* RhSiSe in P21/c, (100) surface: ML-r2SCAN+rVV10 surface energy 0.94 J/m2
* Y3Sc4ZnSiGe5 in P-4m2, (112) surface: ML-r2SCAN meta-GGA surface energy 1.28 J/m2
* (102)-oriented Zn₂(NH₂)Br₃ surface in P2₁: ML-r2SCAN meta-GGA surface energy 0.14 J/m2
* (01-12)-oriented Mg₂Zr₂Zn₁₅ surface in R-3m: ML-r2SCAN meta-GGA surface energy 1.33 J/m2
* (110)-oriented AgCd₂AlSe₄ surface in I-42m: ML-r2SCAN+rVV10 surface energy 0.53 J/m2
* Lu2ZnSe4 in Fd-3m, (310) surface: ML-r2SCAN meta-GGA surface energy 0.65 J/m2
* TiNiB in Ima2, (101) surface: ML-r2SCAN meta-GGA surface energy 2.69 J/m2
* (010)-oriented Ag₂Ni₂TaO₆ surface in C2/m: ML-r2SCAN meta-GGA surface energy 0.78 J/m2
* (110)-oriented MgCu₉Sn₂ surface in P-4m2: ML-r2SCAN meta-GGA surface energy 1.18 J/m2
* (10-10)-oriented Sr₁₈Co₂Ir₂PtRh surface in P-31c: ML-r2SCAN meta-GGA surface energy 0.46 J/m2
* (112)-oriented chromium ferrite surface in P4₁: ML-r2SCAN+U surface energy 1.53 J/m2
* ZnTa35O36 in Pmmm, (001) surface: ML-r2SCAN meta-GGA surface energy 1.53 J/m2